Estimates from a network trained on simulations for materials that may not exist (not calculations)

At the ML-HSE06 + spin-orbit coupling level, the GaAs1−xSbx (x = 0.6875)/In0.0625Al0.9375As0.0625Sb0.9375 heterojunction on a (001) InP substrate (remark: this method failed a lab check) shows a hole barrier from the first layer into the second of 0.17 eV.
According to ML-DFT (r2SCAN), Ti2Ag2OF7 (P4/m) has a bulk modulus of 69 GPa.
At the ML-r²SCAN+U level, LaBiAl2Mo2O12 (Pc) shows a bulk modulus of 163 GPa.
According to ML-r²SCAN+U+rVV10, TlCrGeF6 (P312) has a hole mass of 4.3 m_e.
According to ML-r²SCAN+rVV10 with HSE06 band edges, monolayer ZrSe2 on Cd(0001) (remark: this method failed a lab check) has an electron barrier of 0.21 eV.
At the ML-DFT (r2SCAN) level, the (11-1) surface plane of Ba2MgTiO5 (Ima2) shows an adsorption energy of N2 by r2SCAN of 1.33 eV.
At the ML-DFT (r2SCAN) level, Y2Cu2Ag (Cmmm) shows a plasma frequency of 4.59 eV.
At the ML-hybrid DFT (HSE06) level, a missing Zn atom in CaZnS2 (Cm) (remark: further charges may be stable) shows a transition level above valence band (0/-1) of 1.13 eV.